Estimates for ideal, clean interfaces

Formula & Method & Remark & Work of separation [J m-2] \\
\hline
P4/mmm NbIr(100) on P-3m1 BaMg2Bi2(10-11) & ML-estimated r2SCAN+rVV10 & this method failed a lab check: work of separation & 2.2 \\
HfMo$_2$(100)/HfW$_2$(100) interface & ML-estimated r2SCAN+rVV10 & - & 7.3 \\
Pd$_3$Te$_2$(110)/ThCu$_2$P$_2$(0001) interface & ML-estimated r2SCAN+rVV10 & this method failed a lab check: work of separation & 1.4 \\
Ag(111)/V$_3$Sb(100) interface & ML-estimated r2SCAN+rVV10 & - & 2.3 \\
Nb$_2$B$_3$(010)/AgGaTe$_2$(101) interface & ML-estimated r2SCAN+rVV10 & this method failed a lab check: work of separation & 2.4 \\
Ru$_7$B$_3$(11-20)/CdTe(110) interface & ML-estimated r2SCAN+rVV10 & this method failed a lab check: work of separation & 1.9 \\
P42/mnm Ti2N(110) on P-62m NaO(0001) & ML-estimated r2SCAN+rVV10 & this method failed a lab check: work of separation & 2.5 \\
Mo$_2$C(010)/CaTiO$_3$(100) interface & ML-estimated r2SCAN+rVV10 & this method failed a lab check: work of separation & 2.2 \\